Output of a DFT surrogate (not first-principles results):

[ML-r²SCAN] orthorhombic UWO5 (P222_1, #17): shear modulus = 70 GPa
[ML-r2SCAN+rVV10 with HSE06 band edges] monoclinic Ba2GaGeN (P2_1/m, #11), La_Ba center (remark: further charges may be stable): transition level ε(+1/0) measured from the VBM = 0.35 eV
[ML-r2SCAN with HSE06's shift] a-Ga0.12B0.08Te0.78Se0.02 (remark: a learned potential made the glass; this method failed a lab check): estimated Tauc bandgap Eg = 0.69 eV
[ML-r²SCAN] Hf3Ge2/Si(111), with segregated Ge: γ_int = 0.70 J/m2
[ML-r2SCAN+rVV10] film of NaBr(100) on Ta3N5(110) (remark: this method failed a lab check): ideal work of separation = 0.44 J/m2
[ML-r2SCAN+rVV10] triclinic Nd2Hf3As4Br2O14 (P-1, #2): B0 = 53 GPa
[ML-r²SCAN] tetragonal LaCe8Cr13CoB16 (P-4, #81): shear modulus = 88 GPa
[an ML model of a dielectric-dependent hybrid + spin-orbit coupling] interface of PbZr0.5Sn0.5O3 with BiAlO3, coherently strained to (001)-oriented LaAl0.5Ga0.5O3 (remark: this method failed a lab check): valence band discontinuity ΔEv (positive if higher in PbZr0.5Sn0.5O3) = 0.20 eV
[ML-HSE06] BaInGaSnO6 (R3): estimated band gap = 3.45 eV
[ML-r2SCAN+rVV10 with HSE06 band edges] single-layer ZrSe2/Cd(0001) interface (remark: this method failed a lab check): electron Schottky barrier = 0.21 eV
[ML-r2SCAN+rVV10] tetragonal Sc4NIBr4 (P4/mmm, #123): Drude plasma frequency = 2.10 eV
[ML-r2SCAN with HSE06 band edges] cubic beryllium selenide (F-43m, #216), H_i center, under the most favorable growth conditions for the defect (remark: further charges may be stable): defect formation enthalpy with the Fermi energy at midgap = 2.57 eV